Rough figures, taken from calculations and perturbed at random

With approximate HSE06, we obtain for N at an O site beside Al in place of one Sn atom in rutile SnO2 (remark: Al_Sn–N_O(+3) has rearranged away from the named sites) an energy of the +4/+3 transition below the conduction band bottom of 1.86 eV.
With approximate HSE06, we obtain for the V_O-V_O complex in tetragonal GeO2 a transition level below conduction band (+1/0) of 0.31 eV.
Calculations on carbon replacing a nitrogen atom beside carbon substituting for boron in h-BN (P63/mmc) with approximate HSE06 yield a ε(+1/0) measured down from the conduction band edge of 4.83 eV.
With approximate HSE06, we obtain for a complex of the C_P substitutional defect and P at a site normally held by In at nearest-neighbour separation in zinc-blende InP (F-43m) a 0/-1 transition level relative to the CBM (downward) of -0.05 eV.
With approximate HSE06, we obtain for La on Hf's site next to W on Hf's site in Hf0.5Zr0.5O2 in hafnia's polar orthorhombic form, with Hf and Zr in alternate (001) planes a distance of the 0/-1 level below the conduction band of 2.21 eV.
Calculations on substitutional F on the O site immediately neighbouring a single Si atom replacing Hf in ferroelectric orthorhombic HfO2 with approximate HSE06 (remark: some electrons of F_O–Si_Hf(-3) may be the host's own; some electrons of F_O–Si_Hf(-5) may be the host's own; F_O–Si_Hf(-5) may not be converged; the host may rearrange around F_O–Si_Hf(-5)) yield a -3/-5 level below the conduction band minimum of 0.63 eV.
With approximate HSE06, we obtain for a Li_Al substitution next to a titanium atom occupying an aluminum site in wurtzite AlN a distance of the -1/-2 level below the conduction band of 0.37 eV.
Calculations on C on O's site next to Ge on Ga's site in β-Ga2O3 with approximate HSE06 yield a +1/0 thermodynamic level below the CBM of 1 eV.